Estimates, from a fitted model

compound | ML-estimated bulk modulus K [GPa]
Rb2HfP4S13: 15.8
MgV2PdO7: 74
HfMn2P12: 116
Ba2CaCu2(BiO4)2: 65
Tb2BaNd2O7: 128
Fe2Bi: 87
NdFe4Sn8: 90
Fe0.92Ni0.08 (No. 229): 149
YFe3OsP12: 160
FeMg: 72
NaBr0.25Cl0.75: 24.2
CePd2.25Pt0.75B: 139
Cs3TcI3Br4: 11.4
ScN0.98S0.02 (No. 225): 218
Cs1.85Tl0.15SeBr6: 14.0
NaH2P3O9: 31.1
PrAlP: 82
Co2Os2O7 (No. 227): 215
H8WN2O4: 19.4
Pd3As2: 135
Rb3FeO3: 40.5
Ca0.96Sr0.04CuO2: 105
Co1.1Ni2.9: 190
Ca0.12Mn2.43Al1.98Fe0.47Si2.99Ge0.01O12: 178